Estimated by a model fitted to DFT

Calculations on the hexagonal Co (10-10)/hexagonal BN (0001) interface with ML-r²SCAN+rVV10 (remark: this method failed a lab check: work of separation) yield a work of separation per unit area of 0.51 J m⁻².
Calculations on the interface between RuAl (110) and SrF2 (111) (fluorite type) with ML-r²SCAN+rVV10 (remark: this method failed a lab check: a work of adhesion's change between two substrates) yield an interface separation energy of 0.49 J m⁻².
With ML-r²SCAN+rVV10, we obtain for the hexagonal Hf5Si3 (10-10)/fcc Pd (100) interface a work of separation per unit area of 5.25 J m⁻².
Calculations on the β-MoTe2 (001)/cubic YH2 (111) interface with ML-r²SCAN+rVV10 yield a work of separation per unit area of 1.31 J m⁻².
With ML-r²SCAN+rVV10, we obtain for the cubic YPt3 (110)/orthorhombic BaTiO3 (100) interface (remark: this method failed a lab check: work of separation) a work of separation per unit area of 1.96 J m⁻².
With ML-r²SCAN+rVV10, we obtain for the cubic Sr3SnO (100)/thortveitite-type Lu2Si2O7 (110) interface (remark: this method failed a lab check: work of separation) a work of separation per unit area of 0.96 J m⁻².
Calculations on the cubic LuS (100)/hexagonal HfB2 (0001) interface with ML-r²SCAN+rVV10 yield a work of separation per unit area of 3.44 J m⁻².
With ML-r²SCAN+rVV10, we obtain for the hexagonal Ti (0001)/rhombohedral ZnGeO3 (0001) interface (remark: this method failed a lab check: work of separation) a work of separation per unit area of 2.46 J m⁻².
Calculations on the orthorhombic Pd3S (110)/orthorhombic Ag2SiO3 (011) interface with ML-r²SCAN+rVV10 (remark: this method failed a lab check: work of separation) yield a work of separation per unit area of 1.8 J m⁻².
Calculations on the 1T-PtTe2 (0001)/γ′-Cu3Al (001) interface with ML-r²SCAN+rVV10 yield a work of separation per unit area of 1.12 J m⁻².
Calculations on P63/mmc Hf(0001) on Fddd TiSi2(001) with ML-r²SCAN+rVV10 yield a work of separation per unit area of 4.04 J m⁻².
Calculations on the interface between Al (001) and V2C (110) (ζ-Fe2N type) with ML-r²SCAN+rVV10 (remark: this method has passed no lab check, and failed one on pairs that react) yield an interface separation energy of 3.84 J m⁻².
With ML-r²SCAN+rVV10, we obtain for the interface between TiN (001) and Co-terminated CoSi (111) (FeSi type) (remark: this method has passed no lab check, and failed one on pairs that react) an interface separation energy of 1.91 J m⁻².
Calculations on the cubic HoTe (100)/orthorhombic Ag3PS4 (100) interface with ML-r²SCAN+rVV10 (remark: this method failed a lab check: work of separation) yield a work of separation per unit area of 1.02 J m⁻².
With ML-r²SCAN+rVV10, we obtain for the interface between Ce (001) and Li3PO4 (010) (lithiophosphate type) (remark: this method failed a lab check: a work of adhesion's change between two substrates) an interface separation energy of 0.71 J m⁻².
Calculations on the cubic Mg2Ge (110)/tetragonal CdZnTe2 (100) [zincblende (110)] interface with ML-r²SCAN+rVV10 yield a work of separation per unit area of 1.28 J m⁻².
Calculations on the interface between Li (110) and VN (001) (rock salt type) with ML-r²SCAN+rVV10 (remark: this method has passed no lab check, and failed one on pairs that react) yield an interface separation energy of 1.89 J m⁻².
With ML-r²SCAN+rVV10, we obtain for Fm-3m TiC(100) on Fm-3m Ac(111) a work of separation per unit area of 2.14 J m⁻².
Calculations on the interface between RuAl (110) and MoSi2 (101) (molybdenum disilicide type) with ML-r²SCAN+rVV10 (remark: this method has passed no lab check, and failed one on pairs that react) yield an interface separation energy of 4 J m⁻².
Calculations on the interface between Ni (111) and Mo2C (101) (ζ-Fe2N type) with ML-r²SCAN+rVV10 (remark: this method has passed no lab check, and failed one on pairs that react) yield an interface separation energy of 4.12 J m⁻².
With ML-r²SCAN+rVV10, we obtain for R32 Ni3S2(10-11) on Pm-3m LaMg(111) a work of separation per unit area of 2.76 J m⁻².
Calculations on the B2 ErMg (100)/α-Ta (110) interface with ML-r²SCAN+rVV10 yield a work of separation per unit area of 3.02 J m⁻².
Calculations on the hexagonal V2AlC (0001)/cubic Ca (111) interface with ML-r²SCAN+rVV10 yield a work of separation per unit area of 2.35 J m⁻².
Calculations on I4/mcm Ta5Si3(110) on Fd-3m MgCu2(110) with ML-r²SCAN+rVV10 yield a work of separation per unit area of 3.78 J m⁻².